1. Sr6LaYCu2As8 in P2/c: ML-r2SCAN meta-GGA formation energy from the elements -1.27 eV/atom
2. CuIrTe2 in P-3m1: ML-r2SCAN meta-GGA formation energy from the elements -0.11 eV/atom
3. Ca$_{3}$RuInP$_{4}$ in Cc: ML-r2SCAN meta-GGA formation energy from the elements -0.92 eV/atom
4. Zr$_{2}$Ti$_{5}$Nb$_{2}$Sn$_{3}$ in I4/mmm: ML-r2SCAN meta-GGA formation energy from the elements -0.35 eV/atom
5. Ba3Ra2Cu4O8 in Cm: ML-r2SCAN+U formation energy from the elements -1.96 eV/atom
6. NaAuF$_{4}$ in P$\bar{1}$: ML-r2SCAN meta-GGA formation energy from the elements -1.89 eV/atom
7. ordered Cs$_{2}$SnBr$_{1.5}$Cl$_{4.5}$ in Cmm2: ML-r2SCAN meta-GGA formation energy from the elements -1.69 eV/atom
8. Pd$_{3}$RhGa$_{4}$ in R3: ML-r2SCAN meta-GGA formation energy from the elements -0.65 eV/atom